Surrogate-model predictions

Crystal, Symmetry, System, Method, Remark, Result
monoclinic HfO2, P21/c, "nearest-neighbor pair of an extra, interstitial Ni atom and a Mg_Hf substitution", ML-HSE06, -, binding energy of the pair in charge state +1 2.68 eV
3C-SiC, -, As substituting for Si and a single B atom replacing C side by side, ML-predicted HSE06, shallow levels aren't counted, thermodynamic +1/0 level above the valence band 0.15 eV